A fitted model's guesses (not first-principles results)

Calculations on rhombohedral ordered Mg₀.₅Zn₀.₅TiO₃ [R3] with ML-r2SCAN+rVV10 yield an effective mass (holes) of 3.2 mₑ.
With ML-DFT-r2SCAN, we obtain for LiTlF4 [P31] an effective mass (holes) of 10 mₑ.